These calculated values have been blurred a little, so none is exact

baddeleyite-type HfO2, Al on Hf's site next to Sr on Hf's site | approximate HSE06 (remark: the host may rearrange around Al_Hf–Sr_Hf(+1); a lower state of Al_Hf–Sr_Hf(+1) may be missing; the host may rearrange around Sr_Hf(+1)) | fixed-charge binding energy (q = +1): 1.23 eV
monoclinic ZrO2 in P21/c, extra, interstitial O atom beside Ta replacing a Zr atom | approximate HSE06 | binding energy of the +2 complex: 0 eV
wurtzite GaN, one Li atom in place of a host Ga atom as a nearest neighbour of one H atom in an interstitial position | approximate HSE06 | binding energy with the Fermi level at the conduction band's bottom: 1.63 eV